Approximate values from a learned model for real and hypothetical materials:

Calculations on amorphous Ga27As17Se56 with ML-r2SCAN+D3 (remark: a learned potential made the glass) yield an estimated Eg (without band tails) of 1.8 eV. With ML-hybrid DFT (HSE06), we obtain for amorphous Al53Sr31Si16 oxide (remark: a learned potential made the glass) an estimated bandgap energy with band tails included of 5.1 eV. With ML-r2SCAN+D3, we obtain for amorphous Ge23Si19Sb42Te16 (remark: a learned potential made the glass) an estimated Eg (without band tails) of 1.1 eV. Calculations on glassy Ge0.55Mg0.24La0.16Ti0.05ON0.45 with ML-hybrid DFT (HSE06) (remark: a learned potential made the glass) yield an estimated bandgap energy with band tails included of 3.7 eV. Calculations on glassy Ga12Sb12Te63Se13 (at.%) with ML-r2SCAN+D3 (remark: a learned potential made the glass) yield an estimated Eg (without band tails) of 1.0 eV. With ML-r2SCAN+D3, we obtain for glassy Ga10As13Sb29Se48 (at.%) (remark: a learned potential made the glass) an estimated Eg (without band tails) of 1.4 eV. With ML-hybrid DFT (HSE06), we obtain for glassy SiO2–MgO–Al2O3 (52.3 mol% SiO2, 45.1 mol% MgO, 2.6 mol% Al2O3) (remark: a learned potential made the glass) an estimated bandgap energy with band tails included of 5.4 eV. With ML-DFT (r2SCAN), we obtain for glassy Y2O3–Ta2O5–SiO2 (33.9 mol% Y2O3, 27.4 mol% Ta2O5, 38.7 mol% SiO2) (remark: a learned potential made the glass) an estimated bandgap energy with band tails included of 4.1 eV. With ML-hybrid DFT (HSE06), we obtain for glassy SiO2–Sc2O3 (98.5 mol% SiO2, 1.5 mol% Sc2O3) (remark: a learned potential made the glass) an estimated bandgap energy with band tails included of 6.3 eV. With ML-hybrid DFT (HSE06), we obtain for amorphous Sb27Si2Se61S10 (remark: a learned potential made the glass) an estimated Eg (without band tails) of 1.5 eV. With ML-hybrid DFT (HSE06), we obtain for amorphous Si38Ta36Al26 oxide (remark: a learned potential made the glass) an estimated bandgap energy with band tails included of 4.9 eV. Calculations on glassy As20Te49Se31 (at.%) with ML-hybrid DFT (HSE06) (remark: a learned potential made the glass) yield an estimated Eg (without band tails) of 1.5 eV. Calculations on glassy Ge48Si12Se40 (at.%) with ML-hybrid DFT (HSE06) (remark: a learned potential made the glass) yield an estimated Eg (without band tails) of 1.7 eV. With ML-DFT (r2SCAN), we obtain for glassy Si0.86Sc0.14O1.01N0.62 (remark: a learned potential made the glass) an estimated bandgap energy with band tails included of 3.1 eV. With ML-hybrid DFT (HSE06), we obtain for glassy Si64Sb21Te15 (at.%) (remark: a learned potential made the glass) an estimated Eg (without band tails) of 1.6 eV. With ML-r2SCAN+D3, we obtain for amorphous Ge22As10Te37S31 (remark: a learned potential made the glass) an estimated Eg (without band tails) of 1.3 eV. Calculations on amorphous Sb19Ga6Ge12Se63 with ML-hybrid DFT (HSE06) (remark: a learned potential made the glass) yield an estimated Eg (without band tails) of 2.2 eV. Calculations on glassy Al2O3–SiO2–Sc2O3 (60.3 mol% Al2O3, 34.7 mol% SiO2, 5 mol% Sc2O3) with ML-hybrid DFT (HSE06) (remark: a learned potential made the glass) yield an estimated bandgap energy with band tails included of 5.5 eV. With ML-hybrid DFT (HSE06), we obtain for amorphous Si88Mg12 oxynitride with 37% N (remark: a learned potential made the glass) an estimated bandgap energy with band tails included of 4.5 eV. With ML-DFT (r2SCAN), we obtain for amorphous As43Mg29La16Y12 oxide (remark: a learned potential made the glass) an estimated bandgap energy with band tails included of 3.8 eV. With ML-hybrid DFT (HSE06), we obtain for glassy Ga0.85Ti0.07Sc0.08O1.42N0.07 (remark: a learned potential made the glass) an estimated bandgap energy with band tails included of 4.0 eV. With ML-DFT (r2SCAN), we obtain for glassy SiO2-HfO2 (molar ratio 85:15) (remark: a learned potential made the glass) an estimated bandgap energy with band tails included of 4.8 eV. With ML-DFT (r2SCAN), we obtain for glassy WO3–SiO2 (66 mol% WO3, 34 mol% SiO2) (remark: a learned potential made the glass) an estimated bandgap energy with band tails included of 3.3 eV. With ML-hybrid DFT (HSE06), we obtain for glassy Ga10As35Sb6Se49 (at.%) (remark: a learned potential made the glass) an estimated Eg (without band tails) of 2.0 eV.